Output of a DFT surrogate for real and hypothetical materials (not first-principles results):

Within ML-r²SCAN+rVV10, the Pd2Si (0001)/PdCu3 (111) interface (remark: this method failed a lab check) is found to have an ideal work of separation of 3.2 J/m2.
A neutral Y-site vacancy (V_Y) in monoclinic Mg2Nb3YS8 (C2/m) (Y-rich) was studied in ML-r2SCAN, where its formation energy equals 5.5 eV.
Within ML-r2SCAN, orthorhombic Ca2PtGe (Amm2) is found to have a modulus of rigidity of 22 GPa.
Within ML-r2SCAN, amorphous Nb0.66Bi0.21Si0.13Ox (remark: a learned potential made the glass) is found to have a static dielectric constant ε0 of 21.
orthorhombic Y2Sn(PO4)2(P2O7) (P21212) was studied in ML-r2SCAN, where its total (electronic + ionic) dielectric constant equals 7.
Within ML-r2SCAN, the (110) face of orthorhombic Sc6Ni5Ge (Immm) is found to have a surface formation energy of 1.4 J/m2.
Within ML-r²SCAN+rVV10, amorphous In0.4Mg0.32Ga0.28Ox (remark: a learned potential made the glass) is found to have an E_form of -2.1 eV atom⁻¹.
The (10-1) surface of Ba2Sb6O15(TeO3)2 (C2/m) (from the bulk band edges) was studied in ML-HSE06, where its ionization potential (IP) equals 7.7 eV.
Within ML-r2SCAN, tetragonal Ti2NiZn (P4/mmm) is found to have a predicted E_gap of 0.0 eV.
Within ML-HSE06, the (10-11) face of rhombohedral LiCoO2 (R-3m) (from the bulk band edges) is found to have an ionization potential (IP) of 5.8 eV.
tetragonal Y2MgO4 (P42/ncm) was studied in ML-HSE06, where its predicted E_gap equals 5.0 eV.
a TaSb2 (001) contact on monoclinic ZrO2 (11-1) was studied in ML-r²SCAN+rVV10 with HSE06 band edges (remark: this method failed a lab check), where its electron Schottky barrier equals 1.0 eV.
tetragonal Cu2InAlS4 (I-4) was studied in ML-r²SCAN+rVV10, where its isotropic average of the lattice thermal conductivity tensor at room temperature without isotopic disorder (phonon Boltzmann equation, r2SCAN meta-GGA) equals 6 W/mK.
Within ML-r²SCAN+rVV10, triclinic C13H12Cl2O6Zn (P-1) is found to have a me* of 6 mₑ.
Within ML-r2SCAN, the (103) face of tetragonal ScIn2Fe2Pd9 (P4/nmm) is found to have a surface formation energy of 1.6 J/m2.
Within ML-r2SCAN, tetragonal Ca7Sb3S2 (I4/mmm) is found to have a ΔHf of -1.5 eV atom⁻¹.
Within ML-r²SCAN with HSE06 band edges, the interface between Ta5B6 and SiGe (110) (remark: this method failed a lab check) is found to have an electron Schottky barrier of 0.7 eV.
orthorhombic Y2MgGeO6 (Pmc21) was studied in ML-r2SCAN, where its modulus of rigidity equals 71 GPa.
amorphous Si-Y-Al-O-N (cation ratio Si:Y:Al = 72:20:8, N/(N+O) = 0.23) was studied in ML-r²SCAN+rVV10 (remark: a learned potential made the glass), where its Young's modulus equals 110 GPa.
Within ML-r2SCAN, amorphous Mg-Ta-O-N (cation ratio Mg:Ta = 64:36, N/(N+O) = 0.09) (remark: a learned potential made the glass) is found to have a predicted electronic band gap taking tail states into account of 3.4 eV.
the junction between PbTiO3 and YInxLu1−xO3 (x = 0.75) (substrate: BaTiO3(001)) was studied in an ML model of a dielectric-dependent hybrid + SOC (remark: this method failed a lab check), where its CBO (YIn0.75Lu0.25O3 relative to PbTiO3) equals 2.0 eV.
Within ML-r2SCAN, monoclinic Nd2TiAuO6 (C2/m) is found to have a modulus of rigidity of 50 GPa.
Within ML-r²SCAN+rVV10, Tl14Cd2Sn7Se3S22 (Pnma) is found to have a mh* of 1.0 mₑ.
monoclinic AgZnInTe3 (Cc) was studied in ML-r²SCAN+rVV10, where its bulk elastic modulus equals 47 GPa.
Within ML-r²SCAN+rVV10 with HSE06 band edges, CaS (100) deposited on NdOCl (001) (remark: 4f levels left out) is found to have a VBO (CaS relative to NdOCl) of 2.2 eV.
Within ML-r²SCAN+rVV10, the (120) face of orthorhombic Ta4Y2N (Pbam) is found to have a vacuum work function of 3.4 eV.
Within ML-r²SCAN with HSE06 band edges, a H-site vacancy (V_H) in tetragonal NaAlH4 (P42/nmc) (remark: further charges may be stable) is found to have a (-1/0) thermodynamic transition level above the valence band edge of 4.0 eV.
Within ML-HSE06 + SOC, ZnSe0.9375Te0.0625/Al0.5Ga0.5As0.9375Sb0.0625 on Zn0.5Mg0.5S(001) (remark: this method failed a lab check) is found to have a CBO (Al0.5Ga0.5As0.9375Sb0.0625 relative to ZnSe0.9375Te0.0625) of 0.1 eV.
the CoSi2 (111)/InSe (0001) (P63/mmc) interface was studied in ML-r²SCAN+rVV10 (remark: this method failed a lab check), where its ideal work of separation equals 0.3 J/m2.
Within ML-r²SCAN+rVV10 with HSE06 band edges, a Pd2B (110) contact on AlSb (110) (remark: this method failed a lab check) is found to have an electron Schottky barrier of 1.1 eV.
bilayer PdTe was studied in ML-r²SCAN+rVV10 (remark: this method failed a lab check), where its W_sep equals 0.76 J/m2.
Within ML-r2SCAN, ScNiPdPt (R3m) is found to have a free-carrier plasma frequency of 3.8 eV.